Values estimated by a neural network:

an amorphous SiO2/HfO2 stack with an oxide layer whose cations are 75% yttrium and 25% dysprosium was studied in ML-r2SCAN (remark: a learned potential made the glass; this method failed a lab check; the HfO2 is largely crystalline), where its threshold voltage shift ΔVth equals -0.390 V.
an amorphous SiO2/HfO2 stack with an oxide layer whose cations are 75% zirconium and 25% magnesium was studied in ML-r2SCAN (remark: a learned potential made the glass; this method failed a lab check; the HfO2 is largely crystalline), where its threshold voltage shift ΔVth equals -0.137 V.
an amorphous SiO2/HfO2 stack with an oxide layer whose cations are 75% strontium and 25% lithium was studied in ML-r2SCAN (remark: a learned potential made the glass; this method failed a lab check; the HfO2 is largely crystalline), where its threshold voltage shift ΔVth equals -1.135 V.
Within ML-r2SCAN, an amorphous SiO2/HfO2 stack with an oxide layer whose cations are 75% indium and 25% praseodymium (remark: a learned potential made the glass; this method failed a lab check; the HfO2 is largely crystalline) is found to have a threshold voltage shift ΔVth of -0.291 V.
Within ML-r2SCAN, an amorphous SiO2/HfO2 gate stack with SbO_x dipole layer (remark: a learned potential made the glass; this method failed a lab check; the HfO2 is largely crystalline) is found to have a threshold voltage shift ΔVth of -0.272 V.
Within ML-r2SCAN, an amorphous SiO2/HfO2 stack with a layer of thallium oxide at a cation areal density of 3.6×10¹⁴ cm⁻² (remark: a learned potential made the glass; this method failed a lab check; the HfO2 is largely crystalline) is found to have a threshold voltage shift ΔVth of -1.157 V.
an amorphous SiO2/HfO2 stack with an oxide layer whose cations are 50% beryllium and 50% sodium was studied in ML-r2SCAN (remark: a learned potential made the glass; this method failed a lab check; the HfO2 is largely crystalline), where its threshold voltage shift ΔVth equals -0.869 V.
Within ML-r2SCAN, amorphous SiO2/HfO2 with an oxide layer of 75% B and 25% Y (remark: a learned potential made the glass; this method failed a lab check; the HfO2 is largely crystalline) is found to have a threshold voltage shift ΔVth of -0.229 V.
an amorphous SiO2/HfO2 gate stack with SnO_x dipole layer was studied in ML-r2SCAN (remark: a learned potential made the glass; this method failed a lab check; the HfO2 is largely crystalline), where its threshold voltage shift ΔVth equals -0.016 V.
Within ML-r2SCAN, an amorphous SiO2/HfO2 stack with an oxide layer whose cations are 50% polonium and 50% scandium (remark: a learned potential made the glass; this method failed a lab check; the HfO2 is largely crystalline) is found to have a threshold voltage shift ΔVth of -0.685 V.
an amorphous SiO2/HfO2 stack with an oxide layer whose cations are 75% molybdenum and 25% beryllium was studied in ML-r2SCAN (remark: a learned potential made the glass; this method failed a lab check; the HfO2 is largely crystalline), where its threshold voltage shift ΔVth equals -0.121 V.
an amorphous SiO2/HfO2 stack with an oxide layer whose cations are 75% holmium and 25% tantalum was studied in ML-r2SCAN (remark: a learned potential made the glass; this method failed a lab check; the HfO2 is largely crystalline), where its threshold voltage shift ΔVth equals -0.235 V.